Estimated by a model fitted to DFT

Compound & Space group & Case & Method & Remark & Result \\
\hline
wurtzite gallium(III) nitride & - & native Ga interstitial next to a native N interstitial (Ga_i–N_i) & surrogate HSE06 hybrid DFT & shallow levels aren't counted & (+3/+2) triple donor level below the conduction band 2.86 eV \\
zinc blende aluminium arsenide & - & diffusion of Al-site Ta via Al vacancies, -1 charge state & ML-HSE06 hybrid DFT & - & migration barrier 2.03 eV \\
indium gallium zinc oxide (InGaZnO4) & P2/m, no. 10 & Li-for-In substitution next to a Nb-for-In substitution (Li_In–Nb_In), ordered alloy & ML-HSE06 hybrid DFT & - & binding energy of the complex (> 0 is attractive) for neutral pair from neutral constituents 5.83 eV \\
beta-gallia & - & S-for-O substitution next to a F interstitial (S_O–F_i) & ML-predicted HSE06 hybrid DFT & shallow levels aren't counted & (+4/+3) transition level below the conduction band 3.54 eV \\